According to ML-r²SCAN, CrIn2O7 (space group I-4m2, #119) has a maximum atomic magnetic moment μ_max of 1.06 Bohr magnetons. According to ML-r²SCAN, Mg2SiNbO6 (space group R3, #146) has a B of 198 GPa. At the ML-r²SCAN level, PdCu2Al (space group Fm-3m, #225) shows an imaginary part of the interband dielectric function at 1 eV of 3.87. At the ML-r²SCAN level, RaSr2(PO4)2 (space group R-3m, #166) shows a polaronic electron mass of 1.08 mₑ.